Estimated by a model fitted to DFT

[surrogate hybrid DFT (HSE06)] monoclinic ZrO2 (P21/c), As on O's site next to O on Zr's site: E_b for neutral pair from neutral constituents (> 0 is attractive) = 2.84 eV